# A fitted model's guesses for possibly hypothetical materials

With ML-r²SCAN+U+rVV10, we obtain for Gd₂GeCl₂ (P3̄m1, No. 164) a saturation magnetization of 0.00 T.
Calculations on Be₃Sr₅GeSb₄P₄ (P1, No. 1) with ML-r²SCAN+rVV10 yield a Debye temperature θ_D of 306 K.
Calculations on SbI2Cl (P21) with ML-r²SCAN+rVV10 yield an electron effective mass along the c axis of 1.2 m_0.
Calculations on AuMgLaTe₃ (P2₁/m, No. 11) with ML-r²SCAN shifted to the HSE06 gap with spin–orbit coupling yield a static index of refraction (electronic only) of 3.4.
With ML-r2SCAN, we obtain for W₂P₃ (C2/m, No. 12) a reflectance at 550 nm of 44 %.
With ML-r2SCAN, we obtain for Hf₇LaSiSb₁₂ (Pm3̄m, No. 221) a lightness (L*) of 77.
With ML-r²SCAN shifted to the HSE06 gap, we obtain for RaSeO₄ (Cmce, No. 64) a static index of refraction (electronic only) of 1.7.
With ML-r²SCAN+U shifted to the HSE06 gap, we obtain for HfMn₂O₄ (Pbam, No. 55) an E_onset (direct absorption, α = 10/μm) of 5.0 eV.
Calculations on Rh₂SrSb₂ (Cmc2₁, No. 36) with ML-r2SCAN yield a C11 of 142 GPa.
Calculations on ordered Zr₄.₅Ti₁.₅Cr₂Pd (Fmm2, No. 42) with ML-r2SCAN yield a C11 of 155 GPa.
With ML-r²SCAN+rVV10 and r²SCAN, we obtain for Ga₂MgTe₄ (I4̄, No. 82) a max. thickness-mode k² of 0.2 %.
Calculations on GdBeTlBr₆ (P312, No. 149) with ML-r²SCAN+rVV10 yield a valence-band separation E_v1 − E_v2 of 0.61 eV.